* BaCuScS3 in Cmcm, Cu migration by the vacancy mechanism, charge: 1, path: the easiest: ML-r2SCAN on a learned potential's paths migration barrier 1.94 eV
* orthorhombic Ag3Sn(100) on a ZrFeSb(110) (F-43m) substrate: ML-r2SCAN+rVV10 with HSE06 band edges (remark: this method failed a lab check) barrier height ΦBn 0.56 eV
* tetragonal zirconia-type HfO2(001) with a Re(0001) overlayer: ML-r2SCAN+rVV10 (remark: this method failed a lab check) work of separation W_sep 1.56 J/m2
* InY3N4 in Cm, Mg_Y defect: an ML model of the study of a defect (r2SCAN, against HSE06's band edges) (remark: further charges may be stable) formation energy of the defect with the Fermi level at mid-gap, under growth conditions that favour it 1.21 eV
* Co(C4F6N8)(N3)2 in P-1, (111) surface: an ML model of the study of adsorption in HSE06+D4 (starting from r2SCAN's structures) ΔE_ads(CO) at the HSE06-D4 level -0.34 eV
* Ba3Au4Si4 in C2/m, (100) surface plane: ML-DFT-r2SCAN surface energy σ 0.74 J/m2
* amorphous Nb0.7Zr0.2B0.1: ML-DFT-r2SCAN (remark: a learned potential made the glass; the modulus is about 15% above a fully relaxed glass's) Young's modulus 100 GPa
* Al2UO6 in P-62c: ML-r2SCAN+U formation energy -3.27 eV atom⁻¹